Crystal & Symmetry & Method & Remark & Result \\
\hline
amorphous SiO2/HfO2 with an oxide layer of 50% Sc and 50% Ti & - & ML-r²SCAN & a learned potential made the glass; this method failed a lab check; the HfO2 is largely crystalline & threshold voltage shift ΔV$_{th}$ -0.070 V \\
Sr$_{4}$La$_{2}$In$_{2}$NiB & Cm & ML-r²SCAN & - & unscreened plasma frequency 1.83 eV \\